Predictions of a model fitted to DFT (not simulated directly).

Crystal & Space group & System & Method & Remark & Result \\
\hline
Ag2CrF5 & Immm & - & ML-DFT-r2SCAN & without LO-TO splitting & highest Γ-point phonon frequency 547 cm⁻¹ \\
rhombohedral Bi$_2$Ir & R3m, rhombohedral & - & ML-DFT-r2SCAN & - & average linear thermal expansion coefficient at 300 K 11 10⁻⁶/K \\
Zr & P63/mmc & dilute Ag solute & ML-DFT-r2SCAN & - & heat of solution with respect to the pure elemental solute 0.3 eV \\
rhombohedral SrFe$_3$C$_4$O$_{12}$ & R3, rhombohedral & - & ML-r²SCAN+U & without LO-TO splitting & highest Γ-point phonon frequency 1496 cm⁻¹ \\
Pt$_2$Ge/Si(001) interface & - & - & ML-r²SCAN with HSE06 band edges & this method failed a lab check & electron Schottky barrier 0.7 eV \\
CaAgZn & Pnma & (210) surface & ML-DFT-r2SCAN & - & γ$_{surf}$ 0.8 J m-2 \\
monoclinic ordered Ba$_{0.5}$Sr$_{0.25}$Ca$_{0.25}$Se & P2/m, monoclinic & - & ML-r²SCAN and r²SCAN+rVV10 & - & ε$_{inf}$ 4.9 \\
tetragonal Cu$_2$Ca$_2$BaGe$_8$ & I4/mmm, tetragonal & - & ML-r²SCAN+rVV10 & - & ΔH$_f$ -0.3 eV/atom \\
cubic Ga$_{11}$Rh$_2$ & I-43m, cubic & - & ML-DFT-r2SCAN & - & free-carrier plasma frequency 3.5 eV \\
K2SnF4 & R3m & - & ML-DFT-r2SCAN & - & conduction-band effective mass 1.1 m_0 \\
Y3Au2Sc4 & C2/m & - & ML-DFT-r2SCAN & - & modulus of rigidity 30 GPa \\
amorphous Ge$_{48}$Te$_{29}$Sn$_{21}$Se$_2$ & - & - & ML-r²SCAN+rVV10 & a learned potential made the glass & elastic modulus 41 GPa \\
monoclinic Cr$_3$Mn$_4$MgO$_{13}$ & P2, monoclinic & - & ML-DFT-HSE06 & - & ε$_{inf}$ 5.7 \\
CaTi$_2$O$_4$(001) (Cmcm)/Sc$_2$Si$_2$O$_7$(110) (C2/m) junction & - & - & ML-r²SCAN+rVV10 & this method failed a lab check & ideal work of separation 1.4 J m-2 \\
tetragonal SnHf$_3$O$_8$ & P-4m2, tetragonal & neutral V$_{\mathrm{O}}$, O-rich chemical potentials & ML-DFT-r2SCAN & - & formation enthalpy 3.9 eV \\
monoclinic PaTh$_2$Ca$_3$C$_6$ & C2/m, monoclinic & - & ML-DFT-HSE06 & - & predicted band gap E$_g$ 0.0 eV \\